Machine-learning estimates, not calculations

| Formula | Case | Theory | Pair binding energy (Cl_C(+3) + Cr_C(+1) → Cl_C–Cr_C(+4)) [eV] |
|---|---|---|---|
| 3C-SiC | nearest-neighbor pair of substitutional Cr on the C sublattice and Cl substituting for C | ML-HSE06 | -0.94 |